film of D88 Ti5Si3(10-10) on trigonal SiO2(01-11); ML-r2SCAN+rVV10 with HSE06 band edges (remark: this method failed a lab check); φBn 2.44 eV
film of orthorhombic V3B4(001) on tetragonal AgGaSe2(110); ML-r2SCAN+rVV10 with HSE06 band edges (remark: this method failed a lab check); φBn 0.15 eV
film of hexagonal Ti(0001) on hexagonal CdSe(0001)B, coincidence cell 3; ML-r2SCAN+rVV10 with HSE06 band edges (remark: this method failed a lab check); φBn -0.09 eV
P63/mmc C(0001) on P63/mmc InGaO3(0001); ML-r2SCAN+rVV10 with HSE06 band edges (remark: this method failed a lab check); φBn -0.03 eV